Learned estimates of DFT results for known or invented materials.

When the (110) surface plane of Cs₃Li₃Mo₂WO₁₂ (space group F-43m) is calculated with ML-r2SCAN meta-GGA, the valence band maximum below the vacuum level is 6.2 eV.

We ran ML-DD-RSH-CAM with spin-orbit coupling on SrPdSO₆ (space group P4₂nm) and found that its estimated band-gap energy is 3.2 eV.

When bilayer TaCoTe2 is calculated with ML-r2SCAN+rVV10 (remark: this method failed a lab check), the interfacial work of separation is 0.37 J/m2.

We ran ML-HSE06 hybrid DFT on SrLuO(BO₃) (space group I2₁2₁2₁) and found that its formation enthalpy is -3.1 eV/atom.

When Lu₂HfTe₅ (space group C2/m) (temperature: 300) is calculated with ML-r2SCAN+rVV10, the lattice contribution to the thermal conductivity at room temperature (directional average, single isotope per element, r2SCAN + BTE) is 2.6 W/m·K.

When GeV₂O₇ (space group Pnma) is calculated with ML-r2SCAN meta-GGA, the clamped-ion dielectric permittivity ε(∞) is 4.2.

We ran ML-r2SCAN+rVV10 on amorphous Zn-Si-Y-P-O (cation ratio Zn:Si:Y:P = 43:29:18:10) (remark: a learned potential made the glass) and found that its volumetric mass density is 4.1 g cm⁻³.

When HoNb₂Si₂ (space group I4/mmm) is calculated with ML-r2SCAN meta-GGA, the bulk modulus K is 142 GPa.

When K₈Bi₂Po (space group Immm) is calculated with ML-r2SCAN meta-GGA, the r2SCAN electronic dielectric constant is 6.3.

When Y₂Al₄Te₆S₃ (space group P-31c) is calculated with ML-r2SCAN+rVV10, the shear modulus μ is 14 GPa.

We ran ML-r2SCAN meta-GGA on FeScRhS₄ (space group Imma) (remark: without LO-TO splitting) and found that its ω_max(Γ) is 374 cm-1.

We ran ML-HSE06 hybrid DFT on Sc₃TaS₆ (space group R-3) and found that its estimated band-gap energy is 0.3 eV.

We ran ML-r2SCAN meta-GGA on amorphous tantalum-iron-boron (59 at.% Ta, 3 at.% Fe and 38 at.% B) (remark: a learned potential made the glass) and found that its ΔE_form is -0.3 eV/atom.

When the (100) surface plane of Mn₇InN₂ (space group P4/mmm) is calculated with ML-r2SCAN meta-GGA, the surface energy σ is 1.3 J/m2.

When the (0001) surface plane of BCrS₂ (space group R-3m) (from the bulk band edges) is calculated with ML-r2SCAN meta-GGA, the valence band maximum below the vacuum level is 5.9 eV.

We ran ML-r2SCAN+rVV10 on the Al-terminated Ta₂AlC(0001) (211 MAX type)–Al(001) interface (remark: this method failed a lab check) and found that its ideal work of separation (W_sep) is 2.5 J/m2.

We ran ML-r2SCAN meta-GGA on BaPd₂Sn₂ (space group C2/m) and found that its estimated band-gap energy is 0.0 eV.

When amorphous gallium-silicon-tellurium (6 at.% Ga, 24 at.% Si and 70 at.% Te) is calculated with ML-r2SCAN+rVV10 (remark: a learned potential made the glass), the volumetric mass density is 4.6 g cm⁻³.

When β-Ga₂O₃(100) covered by ZrCu₅ is calculated with ML-r2SCAN with HSE06 band edges (remark: this method failed a lab check), the n-type SBH is 0.2 eV.

We ran ML-r2SCAN meta-GGA on TaRu₃(PO₄)₆ (space group R3) and found that its formation enthalpy is -2.1 eV/atom.

When nickel on the gallium site (Ni_Ga) in InGa₃P₄ (space group P-43m) is calculated with ML-r2SCAN with HSE06 band edges (remark: further charges may be stable), the E(0/-) - E_VBM is 0.5 eV.

When Y0.5Bi0.5ScO3/KTa0.75Nb0.25O3 on Sr0.5Ca0.5GeO3(001) is calculated with an ML model of a dielectric-dependent hybrid+SOC (remark: this method failed a lab check), the CBM of KTa₀.₇₅Nb₀.₂₅O₃ relative to Y₀.₅Bi₀.₅ScO₃ is -1.8 eV.

We ran ML-r2SCAN meta-GGA on the (011) surface plane of NaLiSrMgF₆ (space group P2₁) (from the bulk band edges) and found that its valence band maximum below the vacuum level is 8.2 eV.

We ran ML-r2SCAN meta-GGA on TlYNbO₂ (space group I4/mmm) and found that its formation enthalpy is -2.2 eV/atom.

We ran ML-r2SCAN meta-GGA on YFeCuGe₂ (space group I-4m2) and found that its ωp is 2.6 eV.

When amorphous gallium-titanium (56 at.% Ga and 44 at.% Ti) is calculated with ML-r2SCAN with HSE06's shift (remark: a learned potential made the glass; this method failed a lab check), the estimated Tauc-plot optical bandgap is 2.6 eV.

We ran ML-r2SCAN+rVV10 on amorphous In-B-Zn-Sn-O (cation ratio In:B:Zn:Sn = 62:17:14:7) (remark: a learned potential made the glass) and found that its volumetric mass density is 6.2 g cm⁻³.

We ran ML-r2SCAN+rVV10 with HSE06 band edges on Br on Se's site in SrTeSe2 (space group Pm) (remark: further charges may be stable) and found that its E(+/0) - E_VBM is 0.9 eV.

We ran ML-r2SCAN+rVV10 on Al(111) on Li2CO3(001) (zabuyelite structure) (remark: this method failed a lab check) and found that its ideal work of separation (W_sep) is 0.3 J/m2.

We ran ML-r2SCAN+rVV10 with HSE06 band edges on a film of Co₂MnSi(110) (Fm-3m) on Y₂O₃(110) (Ia-3) (remark: this method failed a lab check) and found that its n-type SBH is 2.1 eV.

We ran ML-r2SCAN meta-GGA on amorphous Y/Ta-doped SiO₂ (7 cation % Y and 4 cation % Ta) (remark: a learned potential made the glass) and found that its energy of formation per atom is -3.0 eV/atom.

We ran ML-r2SCAN meta-GGA on the (015) surface of Cu6Zn6Sn (space group Immm) and found that its surface energy σ is 1.2 J/m2.